The following values are all machine-learning estimates of the named functional's results, rather than calculations or measurements. Some random noise has been added.

Next is the nearest-neighbour configuration of the H-on-O substitution and As occupying one O site in SnO2 (P42/mnm), where ML-predicted HSE06 puts the pair binding energy (neutral charge states, negative if unbound) at 0.3 eV.
The ML-predicted r2SCAN result for the segregation energy (best interface site versus semiconductor bulk, negative values favour pile-up) of interstitial Pd where HfSi meets SiGe(001) (remark: an idealized interface) is -2.2 eV.
In the case of one Mo atom in an interstitial position sitting between the Zn film and the Si(110) surface (remark: an idealized interface), the segregation energy from ML-predicted r2SCAN is -1.8 eV.
We consider a single O interstitial at the buried interface of Y3Si5-covered Ge(111) (remark: an idealized interface), for which the ML-predicted r2SCAN best-site segregation energy (interface minus semiconductor interior) is -3.2 eV.
ML-predicted HSE06 | the 1NN complex of the H_O substitutional defect with substitutional Zn on the Si site in HfSiO4 (I41/amd) | neutral-state binding energy | about 2.8 eV
For a vacancy whose nearest neighbours include two Se in Si (Fd-3m) with a single Ru interstitial attached, ML-predicted HSE06 gives the interstitial binding energy (relative to the existing neutral cluster and a distant neutral interstitial, positive if bound) as 2.01 eV.
According to ML-predicted HSE06, the binding energy (neutral pair relative to its separate neutral parts, positive if bound) for an interstitial Cl atom as a nearest neighbour of one O atom in place of a host C atom in diamond equals 7.4 eV.
